Estimated by a model fitted to DFT

[ML-r2SCAN+rVV10] TiTe2(0001) (P-3m1)/MoSi2(110) (I4/mmm): interface separation energy = 1.02 J m⁻²
[ML-r2SCAN+rVV10] NdZn(110) (Pm-3m)/AgAlS2(101) (I-42d) (remark: this method failed a lab check: work of separation): interface separation energy = 1.78 J m⁻²